Estimates for ideal, clean interfaces

estimated r2SCAN+rVV10 run on rhombohedral Ni3C(01-12)/orthorhombic Ca2SiO4(110) (remark: this method failed a lab check: work of separation) finished: work of separation = 0.72 J/m²
estimated r2SCAN+rVV10 run on α-Ga(100)/orthorhombic PtSi(100) finished: work of separation = 1.99 J/m²
estimated r2SCAN+rVV10 run on cubic SrTl(110)/cubic SrMg(111) finished: work of separation = 1.14 J/m²
estimated r2SCAN+rVV10 run on cubic MgRh2O4(100)/cubic InAs(100) finished: work of separation = 2.92 J/m²
estimated r2SCAN+rVV10 run on tetragonal YB4(100)/hexagonal NiSb(10-10) finished: work of separation = 1.87 J/m²
estimated r2SCAN+rVV10 run on Ni(001) on a Bi2O3(−101) substrate (remark: this method failed a lab check: a work of adhesion's change between two substrates) finished: work of separation = 1.41 J/m²
estimated r2SCAN+rVV10 run on Fm-3m K2O(110) on I-42d ZnGeP2(110) finished: work of separation = 1.15 J/m²
estimated r2SCAN+rVV10 run on cubic TiRu(100)/tetragonal CdSnAs2(100) (remark: this method failed a lab check: work of separation) finished: work of separation = 2.79 J/m²